ML-r2SCAN+rVV10 with HSE06 band edges gives Nd at the Sn position in Li2BaSnS4 in I-42m, No. 121 (remark: further charges may be stable; 4f levels left out) a transition level above valence band (+1/0) of 0.81 eV.